Estimates for ideal, clean interfaces

According to ML-predicted r2SCAN+rVV10, the cubic RuAl (111)/rhombohedral BiI3 (01-12) interface (remark: this method failed a lab check: work of separation) has an ideal work of separation of 2.3 J m⁻².
At the ML-predicted r2SCAN+rVV10 level, Ni(111) on TiO2(110) (rutile structure) (remark: this method failed a lab check: a work of adhesion's change between two substrates) shows an ideal work of separation of 1.5 J m⁻².
According to ML-predicted r2SCAN+rVV10, the monoclinic TaAs2 (20-1)/tetragonal BaAu2O4 (110) interface (remark: this method failed a lab check: work of separation) has an ideal work of separation of 1.6 J m⁻².
At the ML-predicted r2SCAN+rVV10 level, the monoclinic MgWO4 (010)/cubic CsPbF3 (110) interface shows an ideal work of separation of 0.7 J m⁻².
According to ML-predicted r2SCAN+rVV10, the cubic TmAu (110)/orthorhombic CaAg (001) interface has an ideal work of separation of 1.7 J m⁻².
According to ML-predicted r2SCAN+rVV10, the SrO (110)–Nb (110) interface (remark: this method failed a lab check: a work of adhesion's change between two substrates) has an ideal work of separation of 2 J m⁻².
According to ML-predicted r2SCAN+rVV10, the cubic Mo3Si (110)/monoclinic Ta2Se3 (10-1) interface has an ideal work of separation of 2.1 J m⁻².
According to ML-predicted r2SCAN+rVV10, the rhombohedral SbI3 (10-11)/tetragonal AgYTe2 (001) interface has an ideal work of separation of 0.3 J m⁻².
According to ML-predicted r2SCAN+rVV10, the rhombohedral AlF3 (11-20)/tetragonal SrS2 (112) interface has an ideal work of separation of 0.8 J m⁻².
At the ML-predicted r2SCAN+rVV10 level, the cubic GaN (110)/cubic GaP (110) interface shows an ideal work of separation of 1.7 J m⁻².
According to ML-predicted r2SCAN+rVV10, the SiO2 (100) [I-42d]/orthorhombic Sr3GeO (100) interface has an ideal work of separation of 2.6 J m⁻².
At the ML-predicted r2SCAN+rVV10 level, the hexagonal TiB2 (10-11)/orthorhombic BaPd (010) interface shows an ideal work of separation of 1.4 J m⁻².